Machine-learning estimates, not calculations

1. rock-salt MgO, Al substituting for Mg as a nearest neighbour of a single Fe interstitial: ML-estimated HSE06 (remark: shallow levels aren't counted) +4/+3 thermodynamic level below the CBM 5.6 eV
2. alpha-quartz SiO2 (P3221), Cu on Si's site next to interstitial vanadium (V, which isn't a vacancy): ML-predicted hybrid DFT (HSE06) binding energy of the complex (positive means attraction) for Fermi level at the conduction band minimum 0.79 eV
3. θ-Al2O3, Si on Al's site next to Si on Al's site: estimated HSE06 binding energy of the neutral pair 1.06 eV
4. germanium, +2 state of the Ru interstitial: ML-predicted r2SCAN migration barrier 0.91 eV